{"compound": "cubic Be₁₂Zn₃GeSe₁₆", "space_group": "No. 217", "system": "(100) surface plane", "method": "ML-r²SCAN", "ionization potential [eV]": 5.14}